Machine-learning estimates for materials that may not exist (not calculations).

Task: estimate the ML-HSE06 result for Ca on Rb's site in RbSc5Te8 in C2/m (remark: further charges may be stable).
Answer: transition level ε(0/-) measured from the VBM 1.1 eV